Estimated by a model fitted to DFT

| compound | space group | system | method | result |
|---|---|---|---|---|
| rock-salt MgO | - | 0 state of mobile interstitial Mn | estimated r2SCAN | long-range migration barrier 0.2 eV |
| HfSiO4 | I41/amd | Ta atom at an interstitial site with charge +3, zircon-type | surrogate HSE06 | diffusion barrier 0.65 eV |